Estimates, from a fitted model

For each compound: ML-estimated energy gap [eV]; ML-estimated enthalpy of formation [eV/atom]; ML-estimated volume per atom [Å³]
Mo0.26W0.74O1.6Se0.4: 1.2 -1.75 13.00
magnesium manganese molybdenum oxide MgMnMo3O8: 1.3 -2.21 11.16
BeSiAg2Se4: 2.8 -0.49 21.9
potassium hafnium sulfide K4Hf3S14: 2.6 -1.30 24.3
Ce0.94Zr0.06O2: 3.2 -3.79 13.35
magnesium scandium lanthanum telluride MgScLaTe4: 1.0 -1.43 31.0
Sb2AsO4: 3.4 -1.43 16.73
cesium potassium gallium oxide Cs0.2K0.8GaO2 (R-3m, #166): 4.6 -2.15 15.86
lithium iron nitride Li2.87Fe0.13N: 1.9 -0.45 11.24
SbClBr4: 2.3 -0.57 35.9
Sb1.98Ni0.02S3: 1.7 -0.28 24.3
NaSbS6: 2.2 -0.42 24.4
BiOCl0.71Br0.29: 3.0 -1.33 19.26
rubidium cerium copper sulfide RbCeCuS3: 1.6 -1.61 25.2
lutetium iron bismuth oxide LuFe0.94Bi0.06O3: 2.0 -2.80 11.26
Zn0.06Cd0.94O2H0.24: 2.9 -0.87 12.44